Calculated results with some random noise added

With approximate HSE06, we obtain for a nearest-neighbor pair of S replacing an O atom and a La_Hf substitution in monoclinic HfO2 (remark: a level of La_Hf–S_O may be missing) a ε(+1/-1) measured down from the conduction band edge of 3.31 eV.
With approximate HSE06, we obtain for a N atom occupying an O site in hexagonal La2O3 [P-3m1] (remark: N_O(+4) may not be converged; the host may rearrange around N_O(+2)) a distance of the +4/+2 level below the conduction band of 3.46 eV.
With approximate HSE06, we obtain for aluminum on the silicon site paired with an Al_Si substitution in ZrSiO4 [I41/amd] a CBM-referenced depth of ε(0/-2) of 5.39 eV.
Calculations on N at a site normally held by O adjacent to Li substituting for Zn in crystalline InGaZnO4, with Ga and Zn ordered in rows with approximate HSE06 yield a CBM-referenced depth of ε(+3/-1) of 1.6 eV.